Crystal	Space group	Functional	Result
Ca3Mg2Cu5Pd5O20	Imma	ML-r2SCAN+U	Weiss temperature θW -6 K
sodium iridium fluoride (Na3IrF6)	R3	ML-r2SCAN meta-GGA	E_CB2 − E_CB1 0.09 eV